Neural-network predictions for real and hypothetical materials (not simulated directly).

ML-HSE06 run on Na4ZnU3N8 (R-3m) finished: estimated band gap = 2.36 eV